Surrogate-model predictions

| compound | system | functional | binding energy (positive if they attract) (Be_Hf(+1) + Nb_Hf(+1) → Be_Hf–Nb_Hf(+2)) [eV] |
|---|---|---|---|
| monoclinic HfO2 | Be_Hf-Nb_Hf complex | ML-predicted HSE06 | 0.17 |